Estimated by a model fitted to DFT

{"compound": "baddeleyite (zirconium dioxide)", "system": "Si substitutional on Zr paired with a Zn substitutional on Zr", "method": "estimated HSE06", "remark": "shallow levels aren't counted", "transition level ε(1+/0) measured from the VBM [eV]": 0.71}
{"compound": "orthorhombic hafnia", "space_group": "Pca2_1", "system": "C substitutional on O paired with a Mn substitutional on Hf", "method": "estimated HSE06", "remark": "shallow levels aren't counted", "transition level ε(2+/1+) measured from the VBM [eV]": 3.02}
{"compound": "alpha-aluminum oxide", "space_group": "R-3c", "system": "Si substitutional on Al paired with an interstitial N atom", "method": "ML-estimated HSE06", "association energy for Si_{Al}^{1+} + N_{i}^{2+} → (Si_{Al}-N_{i})^{3+} (positive if bound) [eV]": -0.61}
{"compound": "4H-silicon carbide", "space_group": "P6_3mc", "system": "interstitial S (S_{i}) diffusion, -2 charge state", "method": "surrogate HSE06", "migration barrier [eV]": 1.61}